Neural-network predictions (not calculations)

We ran ML-DFT (r2SCAN) on Zr2VAg4Sb8Pd2 (P3m1) and found that its predicted Eg is 0.0 eV.
We ran ML-RPBE on the (0001) surface of La3Pr3Ti4Ni3N9 (P63/mmc) and found that its ΔE_ads(CO) at the RPBE level is -1.4 eV.